Estimated by a model fitted to DFT

P-3m1 SiTe2(0001) on Pnma YF3(101) / ML-r2SCAN+rVV10 (remark: this method failed a lab check: work of separation) / work of separation 0.2 J/m²
cubic TiPtGe(110) deposited on rhombohedral RbErS2(10-14) / ML-r2SCAN+rVV10 / work of separation 1.2 J/m²
rhombohedral AlF3(10-14) deposited on cubic SrF2(110) / ML-r2SCAN+rVV10 / work of separation 0.6 J/m²
Pnma ZrPtGe(001) on P63/mmc Pt2Si3(0001) / ML-r2SCAN+rVV10 / work of separation 3.3 J/m²